ordered Cd₀.₅Zn₀.₅GeP₂ in I-4, No. 82, substitutional nickel impurity at the zinc site (NiZn)
functional: ML-r²SCAN with HSE06 band edges
remark: further charges may be stable
(0/1-) level relative to the valence band maximum: 1.0 eV

CaP₂SrZn in Cmc2₁, No. 36, substitutional indium impurity at the strontium site (InSr)
functional: ML-hybrid DFT (HSE06)
remark: further charges may be stable
(0/1-) level relative to the valence band maximum: 0.8 eV

AlF₃ in R-3c, No. 167, substitutional nickel impurity at the aluminum site (NiAl)
functional: ML-r²SCAN with HSE06 band edges
remark: further charges may be stable
(0/1-) level relative to the valence band maximum: 4.2 eV

BiO₃Sb in C2/c, No. 15, substitutional carbon impurity at the oxygen site (CO)
functional: ML-hybrid DFT (HSE06)
remark: further charges may be stable
(0/1-) level relative to the valence band maximum: 1.8 eV

ordered Mg₀.₅Zn₀.₅Te in Pmn2₁, No. 31, zinc-on-tellurium antisite (ZnTe)
functional: ML-hybrid DFT (HSE06)
remark: further charges may be stable
(0/1-) level relative to the valence band maximum: 1.8 eV

AgB₂CuSe₄ in P222₁, No. 17, substitutional nitrogen impurity at the selenium site (NSe)
functional: ML-r²SCAN+rVV10 with HSE06 band edges
remark: further charges may be stable
(0/1-) level relative to the valence band maximum: 0.1 eV

AgN₃O₂ in R-3m, No. 166, silver vacancy (VAg)
functional: ML-hybrid DFT (HSE06)
remark: further charges may be stable
(0/1-) level relative to the valence band maximum: 0.8 eV

AsPZn₃ in I4₁/acd, No. 142, substitutional tin impurity at the phosphorus site (SnP)
functional: ML-r²SCAN with HSE06 band edges
remark: further charges may be stable
(0/1-) level relative to the valence band maximum: 0.1 eV

BInO₃ in R-3c, No. 167, substitutional nitrogen impurity at the oxygen site (NO)
functional: ML-hybrid DFT (HSE06)
remark: further charges may be stable
(0/1-) level relative to the valence band maximum: 2.8 eV

Rb3AuO in P63/mmc, Cd on Au's site
functional: ML-hybrid DFT (HSE06)
remark: further charges may be stable
(0/1-) level relative to the valence band maximum: 1.9 eV

AlNO₂Zn₂ in Cmc2₁, No. 36, substitutional carbon impurity at the nitrogen site (CN)
functional: ML-r²SCAN with HSE06 band edges
remark: further charges may be stable
(0/1-) level relative to the valence band maximum: 2.3 eV

Au₂F₈Ni in P2₁/c, No. 14, substitutional manganese impurity at the nickel site (MnNi)
functional: ML-DD-RSH-CAM
remark: further charges may be stable
(0/1-) level relative to the valence band maximum: 5.5 eV

As₂CoNb₃O₁₀ in R3m, No. 160, native niobium interstitial (Nbᵢ)
functional: ML-hybrid DFT (HSE06)
remark: further charges may be stable
(0/1-) level relative to the valence band maximum: 2.0 eV

Ca₂GePdSe₆ in Cm, No. 8, selenium vacancy (VSe)
functional: ML-hybrid DFT (HSE06)
remark: further charges may be stable
(0/1-) level relative to the valence band maximum: 1.0 eV

ordered Ga₀.₇₅Al₀.₂₅N in P-43m, No. 215, nitrogen-on-aluminum antisite (NAl)
functional: ML-hybrid DFT (HSE06)
remark: further charges may be stable
(0/1-) level relative to the valence band maximum: 2.5 eV

O₂Si in I-42d, No. 122, substitutional nitrogen impurity at the oxygen site (NO)
functional: ML-r²SCAN with HSE06 band edges
remark: further charges may be stable
(0/1-) level relative to the valence band maximum: 4.0 eV